{"formula": "AlZnV4N2", "sg": "P-6m2, no. 187", "xc": "ML-r2SCAN, quasi-harmonic to first order", "αV/3 at 300 K (r2SCAN) [×10⁻⁶ K⁻¹]": 9}
{"formula": "Ge2Sb2Te5(0001) [P-3m1]/Ag3AsS4(010) [Pmn21] junction", "xc": "ML-r2SCAN+rVV10 with HSE06 band edges", "hole barrier from the film into the substrate [eV]": 1.2}
{"formula": "TlClO3", "sg": "R3m", "xc": "ML-G0W0 with spin-orbit coupling", "estimated bandgap energy [eV]": 6.3}
{"formula": "Cs3SiNO3F6", "sg": "P63/mmc, no. 194", "xc": "ML-DFT (r2SCAN)", "optical dielectric constant": 2.2}